Estimated by a model fitted to DFT

silver (Fm-3m), diffusion of Ag-site S via Ag vacancies, fcc | surrogate r2SCAN meta-GGA | migration barrier 0.47 eV
zircon-type hafnium silicate, Te substituting for O next to Sc substituting for Si (Te_O–Sc_Si) | ML-predicted HSE06 hybrid DFT | pair binding energy (positive if bound) for Sc_Si^× + Te_O^•• ⇌ (Sc_Si–Te_O)^•• 2.75 eV
hexagonal La2O3 (P-3m1), C on La's site next to F on O's site | estimated HSE06 hybrid DFT | pair binding energy (positive if bound) for Fermi energy at the conduction band edge 1.08 eV
tin dioxide (P42/mnm), Ge hopping between interstitial positions, rutile, q=+4 | ML-predicted r2SCAN meta-GGA | migration barrier 0.51 eV